Machine-learning estimates, not calculations

1. Pm-3m LiTl(100) on P63mc AlN(10-10): ML-predicted r²SCAN+rVV10 (remark: this method failed a lab check: work of separation) work of separation 1.6 J/m²